Surrogate-model predictions

formula & functional & remark & work of separation per unit area [J/m^2] \\
\hline
P63/mmc Mg(10-11) on P63/mmc Lu(10-10) & estimated r²SCAN+rVV10 & - & 2.01 \\
TaN(11$\bar{2}$0) [P$\bar{6}$2m] grown on tetragonal MnAl(001) & estimated r²SCAN+rVV10 & - & 3.5 \\
orthorhombic Bi$_2$S$_3$(100) grown on cubic Li$_3$Sb(110) & estimated r²SCAN+rVV10 & - & 0.62 \\
cubic MgAu(110) grown on rhombohedral MoS$_2$(0001) & estimated r²SCAN+rVV10 & this method failed a lab check: work of separation & 0.62 \\